Machine-learning estimates, not calculations

According to estimated r²SCAN+rVV10, tetragonal PtS(112) covered by hexagonal AlB$_2$(0001) (remark: this method failed a lab check: work of separation) has a separation work of 2.57 J m-2.
According to estimated r²SCAN+rVV10, cubic PbS(100) covered by body-centered cubic V(100) (remark: this method failed a lab check: work of separation) has a separation work of 3.35 J m-2.
At the estimated r²SCAN+rVV10 level, α-Al(110) covered by FeB-type ZrGe(001) shows a separation work of 1.91 J m-2.
At the estimated r²SCAN+rVV10 level, rhombohedral MoS$_2$(0001) covered by hexagonal NbN(10-10) (remark: this method failed a lab check: work of separation) shows a separation work of 0.48 J m-2.
At the estimated r²SCAN+rVV10 level, cubic V$_3$Si(111) covered by hexagonal ZrB$_2$(0001) shows a separation work of 5.86 J m-2.
According to estimated r²SCAN+rVV10, I4/mmm Ba2SnO4(001) on I-4 Cu2ZnSnSe4(100) has a separation work of 0.32 J m-2.
At the estimated r²SCAN+rVV10 level, orthorhombic LaYO$_3$(001) covered by rhombohedral PdCoO$_2$(01-12) (remark: this method failed a lab check: work of separation) shows a separation work of 1.73 J m-2.
According to estimated r²SCAN+rVV10, I4/m Nb5Se4(100) on P63/mmc PtSn(10-10) has a separation work of 0.55 J m-2.
According to estimated r²SCAN+rVV10, Fm-3m SrO(100) on Pm-3m Sr3BiN(110) has a separation work of 0.58 J m-2.
According to estimated r²SCAN+rVV10, rhombohedral KYS$_2$(0001) covered by tetragonal BaS$_3$(100) has a separation work of 0.46 J m-2.
At the estimated r²SCAN+rVV10 level, H-phase Ti$_2$AlN(0001) covered by rhombohedral PtTe(0001) shows a separation work of 2.67 J m-2.
At the estimated r²SCAN+rVV10 level, hexagonal MoP(10-11) covered by cubic YH$_2$(110) shows a separation work of 2.32 J m-2.
According to estimated r²SCAN+rVV10, SnSe(100) [Pnma] covered by cubic SrO(100) has a separation work of 0.52 J m-2.
At the estimated r²SCAN+rVV10 level, hexagonal GaN(11-20) covered by cubic HfW$_2$(100) (remark: this method failed a lab check: work of separation) shows a separation work of 3.7 J m-2.
According to estimated r²SCAN+rVV10, a Re(0001) coating on PtCoO$_2$(01−12) (remark: this method has passed no lab check, and failed one on pairs that react) has an ideal work of separation (W$_{sep}$) of 3.13 J m-2.
At the estimated r²SCAN+rVV10 level, tetragonal ZnGeAs$_2$(101) covered by B3 BeTe(110) shows a separation work of 0.58 J m-2.